Values estimated by a neural network for real and hypothetical materials (not simulated directly)

1. NiIn2SnO6 [R3, #146], (10-11) face: ML-r2SCAN+U+rVV10 ionization potential 6.22 eV
2. diyttrium tritelluride (Y2Te3) [Fddd, #70], (111) face: ML-r2SCAN+rVV10 ionization potential 5.23 eV
3. Bi4Al2Te9 [P-3c1, #165], (0001) face: ML-r2SCAN+rVV10 ionization potential 4.81 eV
4. Bi2GaZrVO9 [P1], (101) surface: ML-DFT (r2SCAN) ionization potential 6.39 eV
5. RbNaCu2TeS [Pmmn], (001) surface: ML-DFT (r2SCAN) ionization potential 3.35 eV
6. Cs2TiTe3 [P21/c], (100) surface: ML-DFT (r2SCAN) ionization potential 3.09 eV
7. ZrSn2Se6 [P3m1, #156], (11-20) face: ML-r2SCAN+rVV10 ionization potential 5.79 eV
8. InLaO3 [P63cm, #185], (11-20) face: ML-DFT (r2SCAN) ionization potential 5.64 eV
9. PbGaF5 [P212121, #19], (100) face: ML-DFT (r2SCAN) ionization potential 8.15 eV
10. Sr12Bi4PN3 [Im-3m, #229], (321) face: ML-DFT (r2SCAN) ionization potential 2.35 eV
11. BaTbNaSe3 [C2/m, #12], (100) face: ML-DFT (r2SCAN) (remark: 4f levels left out) ionization potential 4.81 eV
12. Na2ZnSiSe4 [I-4, #82], (100) face: ML-r2SCAN+D4 ionization potential 5.95 eV
13. AgGa2S2(PS4) [C2], (331) surface: ML-DFT (r2SCAN) ionization potential 6.01 eV
14. Ta3O6As [Cc, #9], (010) face: ML-r2SCAN+rVV10 ionization potential 5.76 eV
15. GaSnSbO6 [Pnc2, #30], (013) face: ML-DFT (r2SCAN) ionization potential 7.49 eV
16. La2WO6 [P-3c1], (0001) surface: ML-DFT (r2SCAN) ionization potential 5.91 eV
17. KCu3Re6Te3S8 [R3c, #161], (12-32) face: ML-r2SCAN+rVV10 ionization potential 4.64 eV
18. Ba3NiSi2O8 [C2/c, #15], (001) face: ML-DFT (r2SCAN) ionization potential 4.61 eV
19. Na4AlNH4 [Pmn21, #31], (010) face: ML-DFT (r2SCAN) ionization potential 3.24 eV
20. distrontium titanate (Sr2TiO4) [P21/c, #14], (001) face: ML-r2SCAN+rVV10 ionization potential 4.62 eV
21. Si2TiO6 [P42/mnm], (110) surface: ML-DFT (r2SCAN) ionization potential 7.99 eV
22. Cs2CaSe2 [Ibam, #72], (011) face: ML-r2SCAN+rVV10 ionization potential 3.57 eV
23. Cs2Mn2ThSe4 [Pnnm, #58], (110) face: ML-DFT (r2SCAN) ionization potential 2.77 eV
24. iron monoxide (FeO) [C2/c, #15], (100) face: ML-DFT (r2SCAN) ionization potential 3.48 eV